Estimates, from a fitted model

For each compound: ML-estimated bulk modulus B [GPa]; ML-estimated Debye temperature [K]
Mn2O4Pd | 150, 430
Zn3O2 | 110, 364
RhAg3Ta2 (space group No. 214) | 180, 252
Cd3Cr2Ge3O12 | 170, 450
Ce2Si4P2Pt3 | 140, 308
CeB5.704Li0.496 | 170, 708
Zr0.8Sc0.2C0.82 | 190, 648
AgHCl2 | 20, 145
SrGe2Pt2 | 110, 202
RhPH6C2NO5 (space group No. 14) | 22, 321
In3Er2P5 | 70, 288
MoC (molybdenum monocarbide) | 350, 756
CsMgF3 (cesium magnesium fluoride) | 44, 324
GdPd2.7Rh0.3B0.35 | 150, 252
NiCoGa | 170, 372
SrCl1.88F0.12 | 38, 253
Sb2Zn3O8 | 140, 414
Cd0.66Be0.34Te | 48, 190
HgS0.2Se0.8 (space group No. 216) | 56, 148
H3RhO3 | 77, 473
PdN2 | 130, 421
ZrMn3 (space group Pm-3m) | 120, 375
Li2MgC2O6 | 70, 600
PtCoTi2P2 | 200, 424
Zn3Cd3As4 | 61, 216
Ga2Cr2C | 130, 444
Al0.77Fe0.23O2H | 140, 756
Y2Ge4N6C | 110, 470
AgBaF3 | 57, 224
Bi2FeTe (space group No. 204) | 41, 134
Re3P (space group P-6m2) | 330, 384
BaH5AsO5 | 28, 283